# A fitted model's guesses for real and hypothetical materials (not first-principles results)

Task: estimate the ML-DFT-r2SCAN result for K16TiSi13Se10S26 (#2).
Answer: electronic dielectric permittivity ε_el (r2SCAN meta-GGA) 3.80

Task: estimate the ML-DFT-r2SCAN result for RbYbO2 (#166).
Answer: ion-clamped dielectric constant 3.71

Q: What does ML-DFT-r2SCAN give for the silicon(100)/tantalum diboride interface, with segregated B?
A: The interfacial energy is 1.35 J m⁻².

Task: estimate the ML-DFT-r2SCAN result for RbAg3Cd2 (#166).
Answer: predicted band-gap energy 0.00 eV

Task: estimate the ML-DFT-r2SCAN result for AuSb (#194).
Answer: electrical resistivity at 300 K 18.0 μΩ cm

Task: estimate the ML-HSE06+SOC result for the junction between AlxGa1−xN (x = 0.75) and In0.125Al0.25Ga0.625N grown on GaN(0001) (remark: this method failed a lab check).
Answer: ΔE_v (Al0.75Ga0.25N relative to In0.125Al0.25Ga0.625N) -0.41 eV

Task: estimate the ML-r2SCAN+rVV10 result for the lithium fluoride (100)/yttrium monosilicide (010) interface (remark: this method failed a lab check).
Answer: work of separation 0.64 J m⁻²

Q: What does ML-r2SCAN+rVV10 give for the bismuth(0001)/pentatitanium trisilicide (10−10) interface (remark: this method failed a lab check)?
A: The work of separation is 1.27 J m⁻².

Task: estimate the ML-DFT-r2SCAN result for an amorphous SiO2/HfO2 gate stack with 50% V–50% Mo oxide dipole layer (remark: a learned potential made the glass; this method failed a lab check; the HfO2 is largely crystalline).
Answer: V_th shift -0.240 V

Q: What does ML-DFT-r2SCAN give for Rh alloyed with Ba (T = 800 K)?
A: The ΔG_seg (bulk → GB) is -2.14 eV.

Task: estimate the ML-r2SCAN with HSE06 band edges result for the boron arsenide (110)/ScNi interface (remark: this method failed a lab check).
Answer: n-SBH 1.35 eV

Q: What does ML-DFT-r2SCAN give for the zinc sulfide (110)/ytterbium interface?
A: The interfacial energy is -4.55 J m⁻².

Task: estimate the ML-DFT-HSE06 result for N on Se's site in IrSbSe (P213) (remark: further charges may be stable).
Answer: ε(0/−) − E_v 0.74 eV

Task: estimate the ML-r2SCAN+rVV10 with HSE06 band edges result for copper tantalum selenide (110)/calcium metaniobate (100).
Answer: ΔE_v (Cu3TaSe4 relative to CaNb2O6) 2.29 eV

Task: estimate the ML-DFT-r2SCAN result for Pd2TeAl2 (#36).
Answer: plasma frequency ω_p 3.52 eV

Q: What does ML-r2SCAN+rVV10 give for Y6BeTe3S2 (#12)?
A: The plasma frequency ω_p is 2.87 eV.

Q: What does ML-HSE06+SOC give for the junction between HgxCd1−xS (x = 0.4375) and AlAs1−xSbx (x = 0.8125) grown on Al0.8125Ga0.1875Sb(001) (remark: this method failed a lab check)?
A: The ΔE_v (Hg0.4375Cd0.5625S relative to AlAs0.1875Sb0.8125) is -0.94 eV.

Task: estimate the ML-DFT-HSE06 result for Ra3Tm4O9 (#155) (remark: without LO-TO splitting).
Answer: ω_max(Γ) 697 cm^-1

Q: What does ML-r2SCAN+rVV10 with HSE06 band edges give for barium ditelluride (112)/TiPtGe(110)?
A: The ΔE_v (BaTe2 relative to TiPtGe) is -0.19 eV.

Task: estimate the ML-DFT-r2SCAN result for an amorphous SiO2/HfO2 gate stack with 50% Ce–50% Ho oxide dipole layer (remark: a learned potential made the glass; this method failed a lab check; the HfO2 is largely crystalline).
Answer: V_th shift -0.425 V

Task: estimate the ML-PBEsol+SOC result for Y4Ti7NbPb2C9 (P4/nmm).
Answer: electrical resistivity at 300 K 34.7 μΩ cm

Q: What does ML-DFT-HSE06 give for CaLi2GeSe4 (#23)?
A: The predicted band-gap energy is 1.92 eV.

Q: What does ML-DFT-HSE06 give for Hf2Si2V2O13 (#35)?
A: The predicted band-gap energy is 2.77 eV.

Q: What does ML-DFT-r2SCAN give for C2Ac2O7(100) (#2) (from the bulk band edges)?
A: The IP is 6.47 eV.